compound, symmetry, system, method, remark, result
La₃LiNi₈Co₄, Pm3̄m, -, ML-DFT-r2SCAN, -, formation energy per atom -0.02 eV per atom
monoclinic dirubidium molybdate, -, F_O center, ML-r2SCAN with HSE06 band edges, further charges may be stable, (+/0) level relative to the valence band maximum 3.80 eV